Every entry in this file is a machine-learned estimate of what the listed functional would return, not a calculated or measured result. Some random noise has been added.

With the surrogate r2SCAN functional, the film-substrate work of separation (including relaxation, with the impurity remaining on the surface where it is more stable) for the Au(111)/Ti-ended aluminium diboride-type TiB2(0001) stack with an amount of Zr equivalent to 1.14 ML between the layers (remark: not checked against measurements) works out to 4.3 J/m².
Question: For a single S interstitial sitting between the amorphous TiO2 film and the Ge(001) surface (remark: an idealized interface; a learned potential made the glass), what is the best-site segregation energy in surrogate r2SCAN? Answer: about -0.81 eV.
Our surrogate HSE06 estimate of the complex binding energy (sum of the two neutral formation energies minus that of the neutral pair) for As substituting for P adjacent to O substituting for P in GaP (F-43m) is 0.60 eV.
What does surrogate r2SCAN+rVV10 give for the work of separation (relaxed separated slabs minus the joined interface, per unit area, with the impurity on its preferred side) of Au(111) on MnP-type NiGe(011) with S at 0.60 monolayer coverage between them (remark: this method has passed no lab check, and failed one on pairs that react)? about 0.8 J/m2.
We report the surrogate HSE06 pair binding energy (neutral charge states, negative if unbound) for a defect pair in monolayer WS2 with an extra Pd atom on the monolayer next to substitutional Mg on the W site as 2.3 eV.
Our surrogate HSE06 estimate of the binding energy (separated minus paired, all defects neutral) for a complex of Re on the Ti sublattice and an extra Au atom between lattice sites at nearest-neighbour separation in rutile TiO2 is about 0.4 eV.
Going by surrogate r2SCAN, the dopant segregation energy for the Li interstitial sitting between the Lu3Si5 (AlB2 type with ordered vacancies) film and the Si(111) surface (remark: an idealized interface) should be -0.1 eV.
